Surrogate-model predictions

formula, symmetry, case, method, remark, (+/0) charge transition level above the VBM [eV]
rutile SnO2, "P4_2/mnm, #136", complex formed by a Sn vacancy and Si replacing Sn (V(Sn)–Si(Sn)), estimated HSE06, shallow levels aren't counted, 0.92